| Formula | Space group | System | Functional | Remark | Transition level ε(+1/0) measured from the VBM [eV] |
|---|---|---|---|---|---|
| Zn3Se2S | Cc | vanadium incorporated on the Zn sublattice | ML-r2SCAN+rVV10 with HSE06 band edges | further charges may be stable | 1.57 |
| Cs4Mg7Te5S4 | P1 | missing Te atom (VTe) | ML-hybrid DFT (HSE06) | further charges may be stable | 1.91 |
| YWN3 | C2/c | interstitial H | ML-r2SCAN with HSE06 band edges | further charges may be stable | 2.72 |
| ZnGeP2 | I-42d | Sb on Ge's site | ML-hybrid DFT (HSE06) | further charges may be stable | 1.56 |
| LiBaCuGeSe4 | I-4 | missing Ba atom (VBa) | ML-hybrid DFT (HSE06) | further charges may be stable | 0.02 |
| CuSb2 | P21/c | interstitial H | ML-hybrid DFT (HSE06) | further charges may be stable | 0.42 |
| Ca2Bi2O5 | P21/m | Ca antisite on the Bi site (CaBi) | ML-r2SCAN with HSE06 band edges | further charges may be stable | 0.75 |
| AlN | P42/mnm | C incorporated on the N sublattice (CN) | ML-hybrid DFT (HSE06) | further charges may be stable | 0.73 |
| K4ThMo4O16 | C2/c | missing O atom (VO) | ML-r2SCAN with HSE06 band edges | further charges may be stable | 4.27 |
| Si | Fd-3m | Sb substitutional (SbSi) | ML-r2SCAN with HSE06 band edges | further charges may be stable | 1.11 |
| Ge(TeO3)2 | P21/c | At on Te's site | ML-r2SCAN with HSE06 band edges | further charges may be stable | 2.27 |
| Zn3WN4 | I-42m | missing N atom (VN) | ML-hybrid DFT (HSE06) | further charges may be stable | 2.38 |
| MgGa2SiAs4 | I-42m | Te incorporated on the Si sublattice (TeSi) | ML-r2SCAN with HSE06 band edges | further charges may be stable | 1.08 |
| LaPS | Pnma | Cl incorporated on the S sublattice (ClS) | ML-hybrid DFT (HSE06) | further charges may be stable | 0.73 |
| YOF | P4/nmm | La on Y's site | ML-hybrid DFT (HSE06) | further charges may be stable | 0.70 |
| As2Se2O | C2/m | Se on As's site | ML-r2SCAN+rVV10 with HSE06 band edges | further charges may be stable | 0.59 |